Estimates, from a fitted model

Table. ML-estimated band gap [eV].
HfS1.1O0.9 = 3.36
Cd0.6Ni0.4F2 = 5.80
SnS0.2Se0.8 (Pnma) = 0.91
Ba0.9FeO2.62Sr0.1 = 2.05
AgCaF3 = 5.13
Na3Eu5O9 (P2_12_12_1) = 3.30
Zn0.4Ba1.6YInS5 = 2.97
SbAs1.7P0.3N3SCl10 = 2.85
Na0.8Cu0.2In5S8 = 1.96
Mg2Ge0.9Si0.1 = 0.70
Gd4Si(SO)4 = 2.96
Cd2GaAgTe4 = 1.17
NdAu0.75B2.25O6 = 3.01
Zn2.38Mn0.62O4 = 2.20
In0.1B0.9N = 4.39
Cs0.8K0.2 = 3.23
Cs3CeFe3P7O25 = 2.52
Mo0.17W0.83S2 (P6_3/mmc) = 2.06
Ba4Te7 = 1.33
Si3HgSbBrO8 = 3.74
O0.6S0.4 = 3.53
Li2Sc0.2Ga1.8GeS6 = 3.42
SnHgNa2S4 (I-4) = 2.34
Rb2Cs2Ag9S12Sb4 = 1.97
CdIr0.95Ru0.05O3 = 0.40
Er5Al3Cu2O14 = 2.67
Cd2Se9Sn2Sr2Zn = 2.00
Na20Cs3Se13 = 2.54
LiI0.3Br0.7 = 6.38
FeRb2S4V = 1.25
Ce3SeO7 = 2.98
LaMn0.61Ga0.39O3 = 1.40